All results below come from a machine-learned surrogate that estimates what the named method would give; none is a calculation or measurement. Some random noise has been added.

What does ML-hybrid DFT (HSE06) give for the binding energy (positive if they attract) (between neutral defects) of the Si_{O}–Pd_{i} complex in ceria (CeO2) (Fm-3m, No. 225)? about 2.5 eV.
In the ML-hybrid DFT (HSE06) description of N on O's site next to Se on O's site in tetragonal SrTiO3 (I4/mcm), the binding energy for neutral defects (positive if bound) is 0.3 eV.
We report the ML-DFT (r2SCAN) relaxed work of separation (cost per unit area of detaching the film, with the impurity on the more favourable face) for In(101) on BaWO4(001) (scheelite structure) with aluminum at 2/3 monolayer coverage between them (remark: not checked against measurements) as about 0.59 J m-2.
For a single carbon atom replacing Si in the interfacial region of NiSi2/Si(110) (remark: an idealized interface), the ML-DFT (r2SCAN) bulk-to-interface transfer energy (dopant energy at the best interface site minus that in the semiconductor) is 0.1 eV.
